Estimated by a model fitted to DFT

Calculations on Mn on Hf's site next to Na on Hf's site in HfZrO4 (space group Pc) (an ordered alloy) with ML-HSE06 hybrid DFT yield an Eb for Mn_Hf^+ + Na_Hf^0 ⇌ (Mn_Hf-Na_Hf)^+ (isolated defects minus complex) of 0.59 eV.
With ML-estimated HSE06 hybrid DFT, we obtain for an Al–As defect pair (Al_Hf–As_Hf) in monoclinic HfO2 an Eb for EF = Ev + Eg/2 (isolated defects minus complex) of 0.58 eV.
With ML-predicted HSE06 hybrid DFT, we obtain for a Re–vacancy defect pair (Re_Al–V_Al) in α-Al2O3 an Eb for Re_Al^+ + V_Al^3- ⇌ (Re_Al-V_Al)^2- (isolated defects minus complex) of 1.76 eV.
Calculations on a B–Si defect pair (B_Be–Si_Be) in wurtzite BeO with ML-HSE06 hybrid DFT yield an Eb for p-type limit, EF = Ev (isolated defects minus complex) of -1.36 eV.
Calculations on the complex formed by B-site Cu and B-site Hf in hexagonal boron nitride with ML-estimated HSE06 hybrid DFT (remark: shallow levels aren't counted) yield a (−/2−) charge transition level above the VBM of 5.35 eV.
With estimated HSE06 hybrid DFT, we obtain for K on Al's site next to a vacancy of Al in wurtzite AlN (space group P63mc) (remark: shallow levels aren't counted) a (2−/3−) charge transition level above the VBM of 3.21 eV.
Calculations on a Pd–Pd defect pair (Pd_Si–Pd_Si) in Si with ML-predicted HSE06 hybrid DFT yield an Eb for Pd_Si^- + Pd_Si^- ⇌ (Pd_Si-Pd_Si)^2- (isolated defects minus complex) of 1.04 eV.
Calculations on the complex formed by a Zr atom occupying a La lattice site and interstitial vanadium in A-La2O3 with ML-estimated HSE06 hybrid DFT yield an Eb for n-type limit, EF = Ec (isolated defects minus complex) of 0.74 eV.
With estimated HSE06 hybrid DFT, we obtain for a Ca–N defect pair (Ca_In–N_i) in bixbyite In2O3 (space group Ia-3) (remark: shallow levels aren't counted) a (0/−) charge transition level above the VBM of 2.54 eV.
Calculations on a Ca–Na defect pair (Ca_Y–Na_Y) in cubic Y2O3 with estimated HSE06 hybrid DFT yield an Eb for neutral pair from neutral constituents (isolated defects minus complex) of 0.88 eV.
With estimated r2SCAN meta-GGA, we obtain for Ta_i diffusion in tetragonal SnO2 (space group P4_2/mnm) (rutile, +2 charge state) a migration barrier of 1.46 eV.
With estimated HSE06 hybrid DFT, we obtain for a Li–N defect pair (Li_Mg–N_i) in MgO (remark: shallow levels aren't counted) a (+/0) charge transition level above the VBM of 1.71 eV.
Calculations on a Te–Ti defect pair (Te_O–Ti_Zr) in monoclinic ZrO2 (space group P2_1/c) with ML-HSE06 hybrid DFT yield an Eb for neutral pair from neutral constituents (isolated defects minus complex) of 0.98 eV.
Calculations on a Fe–vacancy defect pair (Fe_Ga–V_P) in GaP with estimated HSE06 hybrid DFT yield an Eb for neutral pair from neutral constituents (isolated defects minus complex) of 1.59 eV.
With ML-estimated r2SCAN meta-GGA, we obtain for V_Zn-mediated Sn_Zn diffusion in ZnO (-2 charge state) a migration barrier of 1.34 eV.
With ML-HSE06 hybrid DFT, we obtain for an Ag–W defect pair (Ag_Cd–W_Cd) in CdTe an Eb for EF = Ev + Eg/2 (isolated defects minus complex) of 0.46 eV.
With surrogate HSE06 hybrid DFT, we obtain for a La–vacancy defect pair (La_W–V_W) in tungstenite (WS2) (space group P6_3/mmc) (remark: shallow levels aren't counted) a (2−/3−) charge transition level above the VBM of 1.35 eV.
With ML-predicted HSE06 hybrid DFT, we obtain for a Ta–Zn defect pair (Ta_Mo–Zn_Mo) in 2H-MoS2 (remark: shallow levels aren't counted) a (−/2−) charge transition level above the VBM of 0.74 eV.
Calculations on Ge_i diffusion in rhombohedral LiTaO3 (space group R3c) (rhombohedral, +4 charge state) with ML-predicted r2SCAN meta-GGA yield a migration barrier of 2.63 eV.
With ML-estimated HSE06 hybrid DFT, we obtain for a Cl–Sc defect pair (Cl_O–Sc_Ga) in β-Ga2O3 (space group C2/m) an Eb for Cl_O^+ + Sc_Ga^0 ⇌ (Cl_O-Sc_Ga)^+ (isolated defects minus complex) of -0.13 eV.
With ML-estimated HSE06 hybrid DFT, we obtain for Cr_i diffusion in hexagonal WSe2 (space group P6_3/mmc) (bulk 2H, +1 charge state) a migration barrier of 0.89 eV.
With ML-r2SCAN meta-GGA, we obtain for V_Si-mediated Zr_Si diffusion in cubic CoSi2 (space group Fm-3m) (fluorite-type) a migration barrier of 2.03 eV.
With ML-predicted HSE06 hybrid DFT, we obtain for an As–La defect pair (As_O–La_Cu) in cubic Cu2O (space group Pn-3m) (remark: shallow levels aren't counted) a (2+/+) charge transition level above the VBM of 0 eV.
With surrogate HSE06 hybrid DFT, we obtain for C on Ga's site next to Li on Ga's site in zinc-blende GaSb (space group F-43m) an Eb for neutral pair from neutral constituents (isolated defects minus complex) of 1.33 eV.
Calculations on an Al–Na defect pair (Al_Ge–Na_Ge) in rutile GeO2 (space group P4_2/mnm) with ML-predicted HSE06 hybrid DFT (remark: shallow levels aren't counted) yield a (0/−) charge transition level above the VBM of 0.88 eV.
With estimated HSE06 hybrid DFT, we obtain for C on N's site next to interstitial Fe in Si2N2O (space group Cmc21) (remark: shallow levels aren't counted) a (2+/+) charge transition level above the VBM of 0.18 eV.
Calculations on Ge on C's site next to W on C's site in C (space group Fd-3m) with ML-estimated HSE06 hybrid DFT yield an Eb for Ge_C^0 + W_C^2+ ⇌ (Ge_C-W_C)^2+ (isolated defects minus complex) of -0.68 eV.
Calculations on a B–H defect pair (B_Hf–H_i) in zircon-type HfSiO4 with ML-HSE06 hybrid DFT (remark: shallow levels aren't counted) yield a (0/2−) charge transition level above the VBM of 5.3 eV.
Calculations on a Mg–Se defect pair (Mg_Ti–Se_O) in rutile TiO2 (space group P4_2/mnm) with ML-estimated HSE06 hybrid DFT (remark: shallow levels aren't counted) yield a (0/2−) charge transition level above the VBM of 1.38 eV.
Calculations on V_Co-mediated F_Co diffusion in hexagonal Co (space group P6_3/mmc) (hcp) with surrogate r2SCAN meta-GGA yield a migration barrier of 0.73 eV.
With ML-predicted HSE06 hybrid DFT, we obtain for a F–Mn defect pair (F_i–Mn_i) in 4H-SiC (remark: shallow levels aren't counted) a (+/0) charge transition level above the VBM of 1.57 eV.
Calculations on a B–C defect pair (B_Si–C_i) in alpha-quartz SiO2 with estimated HSE06 hybrid DFT (remark: shallow levels aren't counted) yield a (−/3−) charge transition level above the VBM of 6.75 eV.